Predictions of a model fitted to DFT for possibly hypothetical materials (not calculations):

compound; space group; functional; sub-gap reflectivity R
monoclinic Ba₂P₂Te₆; #14; ML-HSE06; 0.214